These calculated values have been blurred a little, so none is exact

Within approximate HSE06 hybrid DFT, a defect pair of a Si-for-Zr substitution and a Cl-for-O substitution in baddeleyite (zirconia) (remark: the host may rearrange around Cl_O–Si_Zr(+3)) is found to have a (+1/+3) transition level above the valence band of 0.16 eV.

A defect pair of a Ti-for-Ga substitution and a Be-for-Ga substitution in beta-gallium oxide (#12) was studied in approximate HSE06 hybrid DFT (remark: the host may rearrange around Be_Ga–Ti_Ga(+2)), where its association energy for Be_Ga• + Ti_Ga• → (Be_Ga-Ti_Ga)•• (positive means attraction) equals -0.2 eV.

Within approximate r2SCAN meta-GGA, H migration by the interstitial mechanism in SiO2 (P3221) (α-quartz, charge +1) is found to have a [0 0 1] migration barrier of 0.09 eV.

Within approximate HSE06 hybrid DFT, a defect pair of a Sc-for-Al substitution and a Ge-for-Al substitution in aluminum nitride is found to have an association energy for Fermi energy at the valence band edge (positive means attraction) of 0.46 eV.

Within approximate HSE06 hybrid DFT, C on N's site next to P on Si's site in β-Si3N4 (P63/m) is found to have an association energy for C_N′ + P_Si′ → (C_N-P_Si)′′ (positive means attraction) of -0.13 eV.

Al on Ti's site next to a vacancy of O in rutile TiO2 (P42/mnm) was studied in approximate HSE06 hybrid DFT (remark: sensitive to the host's soft mode), where its (0/+1) donor level above the valence band equals 3.84 eV.

Within approximate HSE06 hybrid DFT, Nb on W's site next to P on Se's site in 2H-WSe2 (P63/mmc) is found to have a (-2/-1) double acceptor level above the valence band of 0.79 eV.

Within approximate HSE06 hybrid DFT, Ge on Si's site next to Pt on Si's site in diamond cubic Si (Fd-3m) is found to have a (+1/+2) double donor level above the valence band of 0.56 eV.